Machine-learning estimates, not calculations

At the surrogate HSE06 level, the Cu_Ga substitutional defect adjacent to one Li atom in place of a host Ga atom in beta-Ga2O3 (C2/m) (remark: shallow levels aren't counted) shows a position of the -2/-3 level above the VBM of 2.6 eV.